Surrogate-model predictions for real and hypothetical materials (not calculations)

At the ML-HSE06+SOC level, the GaAs₁₋ₓSbₓ (x = 0.3125)/Al₀.₈₁₂₅Ga₀.₁₈₇₅P₀.₈₇₅Sb₀.₁₂₅ heterojunction, pseudomorphic on GaAs(110) (remark: this method failed a lab check) shows an electron barrier from the first layer into the second of -0.14 eV.
At the ML-HSE06+SOC level, the GaAs₁₋ₓSbₓ (x = 0.75)/AlₓGa₁₋ₓAs (x = 0.5) heterojunction, pseudomorphic on InP(001) (remark: this method failed a lab check) shows an electron barrier from the first layer into the second of 0.05 eV.
According to ML-HSE06+SOC, the InₓGa₁₋ₓAs (x = 0.5625)/ZnS₁₋ₓSeₓ (x = 0.875) heterojunction, pseudomorphic on InP(001) (remark: this method failed a lab check) has an electron barrier from the first layer into the second of 0.61 eV.
According to ML-HSE06+SOC, the InₓGa₁₋ₓSb (x = 0.625)/In₀.₀₆₂₅Al₀.₆₂₅Ga₀.₃₁₂₅As₀.₄₃₇₅Sb₀.₅₆₂₅ heterojunction, pseudomorphic on In₀.₁₈₇₅Ga₀.₈₁₂₅Sb(001) (remark: this method failed a lab check) has an electron barrier from the first layer into the second of 0.34 eV.
According to ML-HSE06+SOC, the Si₁₋ₓGeₓ (x = 0.90625)/Si₁₋ₓGeₓ (x = 0.25) heterojunction, pseudomorphic on Si(110) (remark: this method failed a lab check) has an electron barrier from the first layer into the second of -0.09 eV.
At the ML-HSE06+SOC level, GaAs0.1875P0.8125/AlP on ZnS0.125Se0.875(001) (remark: this method failed a lab check) shows an electron barrier from the first layer into the second of -0.48 eV.
At the ML-HSE06+SOC level, the Ge/In₀.₀₆₂₅Al₀.₀₆₂₅Ga₀.₈₇₅As heterojunction, pseudomorphic on GaAs(001) (remark: this method failed a lab check) shows an electron barrier from the first layer into the second of -0.04 eV.
According to ML-HSE06+SOC, the In₀.₄₃₇₅Ga₀.₅₆₂₅As₀.₀₆₂₅P₀.₉₃₇₅/In₀.₁₂₅Al₀.₄₃₇₅Ga₀.₄₃₇₅As heterojunction, pseudomorphic on GaAs(001) (remark: this method failed a lab check) has an electron barrier from the first layer into the second of 0.12 eV.
According to ML-HSE06+SOC, the In₀.₁₈₇₅Al₀.₃₇₅Ga₀.₄₃₇₅N/ZnO heterojunction, pseudomorphic on GaN(101̄0) (remark: this method failed a lab check) has an electron barrier from the first layer into the second of -0.26 eV.
According to ML-HSE06+SOC, In0.625Al0.375As/Cd0.6875Mg0.3125S0.625Se0.375 on InP(001) (remark: this method failed a lab check) has an electron barrier from the first layer into the second of -0.09 eV.
At the ML-HSE06+SOC level, the In₀.₈₁₂₅Al₀.₁₈₇₅As₀.₅P₀.₅/In₀.₆₈₇₅Ga₀.₃₁₂₅As₀.₅P₀.₅ heterojunction, pseudomorphic on In₀.₅Ga₀.₅As(001) (remark: this method failed a lab check) shows an electron barrier from the first layer into the second of -0.18 eV.
At the ML-HSE06+SOC level, Zn0.4375Mg0.5625Se/In0.125Al0.6875Ga0.1875As0.3125P0.6875 on InP(001) (remark: this method failed a lab check) shows an electron barrier from the first layer into the second of -0.25 eV.
At the ML-HSE06+SOC level, the GaAs₁₋ₓSbₓ (x = 0.25)/InₓAl₁₋ₓAs (x = 0.375) heterojunction, pseudomorphic on GaAs(110) (remark: this method failed a lab check) shows an electron barrier from the first layer into the second of 0.04 eV.
At the ML-HSE06+SOC level, the In₀.₉₃₇₅Ga₀.₀₆₂₅As₀.₁₈₇₅P₀.₈₁₂₅/AlAs₁₋ₓSbₓ (x = 0.9375) heterojunction, pseudomorphic on GaSb(001) (remark: this method failed a lab check) shows an electron barrier from the first layer into the second of 1.05 eV.
At the ML-HSE06+SOC level, the InₓGa₁₋ₓP (x = 0.625)/InP₁₋ₓSbₓ (x = 0.875) heterojunction, pseudomorphic on In₀.₆₂₅Ga₀.₃₇₅Sb(001) (remark: this method failed a lab check) shows an electron barrier from the first layer into the second of 0.33 eV.
According to ML-HSE06+SOC, GaAs0.5625Sb0.4375/GaAs0.9375P0.0625 on GaAs(001) (remark: this method failed a lab check) has an electron barrier from the first layer into the second of -0.13 eV.
According to ML-HSE06+SOC, the AlP/GaP₁₋ₓSbₓ (x = 0.125) heterojunction, pseudomorphic on In₀.₁₂₅Ga₀.₈₇₅P(110) (remark: this method failed a lab check) has an electron barrier from the first layer into the second of 0.50 eV.
At the ML-HSE06+SOC level, the HgₓZn₁₋ₓSe (x = 0.1875)/AlAs₁₋ₓSbₓ (x = 0.0625) heterojunction, pseudomorphic on InP(001) (remark: this method failed a lab check) shows an electron barrier from the first layer into the second of 0.52 eV.
At the ML-HSE06+SOC level, the AlₓGa₁₋ₓP (x = 0.6875)/Al₀.₂₅Ga₀.₇₅As₀.₁₈₇₅P₀.₈₁₂₅ heterojunction, pseudomorphic on GaAs(001) (remark: this method failed a lab check) shows an electron barrier from the first layer into the second of 0.23 eV.
At the ML-HSE06+SOC level, the In₀.₆₂₅Ga₀.₃₇₅As₀.₈₁₂₅P₀.₁₈₇₅/AlAs₁₋ₓSbₓ (x = 0.3125) heterojunction, pseudomorphic on In₀.₂₅Al₀.₇₅Sb(001) (remark: this method failed a lab check) shows an electron barrier from the first layer into the second of 0.83 eV.
At the ML-HSE06+SOC level, the ZnₓCd₁₋ₓSe (x = 0.6875)/ZnₓMg₁₋ₓSe (x = 0.75) heterojunction, pseudomorphic on In₀.₁₂₅Ga₀.₈₇₅As(001) (remark: this method failed a lab check) shows an electron barrier from the first layer into the second of 0.37 eV.
At the ML-HSE06+SOC level, the In₀.₄₃₇₅Ga₀.₅₆₂₅As₀.₅₆₂₅P₀.₄₃₇₅/GaAs₁₋ₓPₓ (x = 0.0625) heterojunction, pseudomorphic on GaAs₀.₉₃₇₅P₀.₀₆₂₅(001) (remark: this method failed a lab check) shows an electron barrier from the first layer into the second of 0.14 eV.
At the ML-HSE06+SOC level, the AlₓGa₁₋ₓSb (x = 0.125)/InₓAl₁₋ₓAs (x = 0.6875) heterojunction, pseudomorphic on GaSb(110) (remark: this method failed a lab check) shows an electron barrier from the first layer into the second of -0.77 eV.
According to ML-HSE06+SOC, the In₀.₅₆₂₅Al₀.₀₆₂₅Ga₀.₃₇₅As/InₓAl₁₋ₓAs (x = 0.125) heterojunction, pseudomorphic on AlAs₀.₃₇₅Sb₀.₆₂₅(001) (remark: this method failed a lab check) has an electron barrier from the first layer into the second of 0.73 eV.